Learned estimates of DFT results for real and hypothetical materials (not calculations).

At the ML-DFT-r2SCAN level, SnMgSc [#189] shows a ρ_0λ product of 41.7 ×10⁻¹⁶ Ω m².
At the ML-DFT-r2SCAN level, BaCr4Nb5 [#123] shows a longitudinal speed of sound of 4.45 km s⁻¹.